crystal & method & remark & conduction band offset E$_{c}$(film) − E$_{c}$(substrate) [eV] \\
\hline
P63/mmc LaSeF(10-10) on P4/nmm BaHfN2(001) & ML-r²SCAN+rVV10 with HSE06 band edges & - & -1.2 \\
cubic CaTe(100)/cubic Si(100) & ML-r²SCAN+rVV10 with HSE06 band edges & - & 0.1 \\
rhombohedral Tl$_{2}$O(0001)/hexagonal Al$_{5}$C$_{3}$N(0001) & ML-r²SCAN+rVV10 with HSE06 band edges & - & -1.6 \\
cubic SrSe(100)/tetragonal CuGaS$_{2}$(101) & ML-r²SCAN+rVV10 with HSE06 band edges & - & 0.5 \\
tetragonal PbTiO$_{3}$(210)/half-Heusler TmNiSb(100), fit 2 & ML-r²SCAN+rVV10 with HSE06 band edges & 4f levels left out & -0.1 \\
rhombohedral MgAl$_{2}$Se$_{4}$(0001)/cubic RuSi(110) & ML-r²SCAN+rVV10 with HSE06 band edges & - & 0.6 \\
R-3 Te4O9(0001) on P-31m CaSb2O6(11-20) & ML-r²SCAN+rVV10 with HSE06 band edges & - & -0.4 \\
tetragonal SnO(001)/rhombohedral LiCoO2(10-14) stack & ML-r²SCAN+rVV10 with HSE06 band edges & - & -2.3 \\
rhombohedral Ba$_{3}$W$_{2}$O$_{9}$(01$\bar{1}$2)/cubic Si(100), fit 2 & ML-r²SCAN+rVV10 with HSE06 band edges & - & 0.1 \\
Pm-3m LaAlO3(110) on R-3c Ba3W2O9(01-12) & ML-r²SCAN+rVV10 with HSE06 band edges & - & 0.5 \\
cubic BN(100)/cubic Si(100), fit 3 & ML-r²SCAN+rVV10 with HSE06 band edges & - & 2.3 \\
orthorhombic CaNb$_{2}$O$_{4}$(100)/cubic Si(110) & ML-r²SCAN+rVV10 with HSE06 band edges & - & 1.2 \\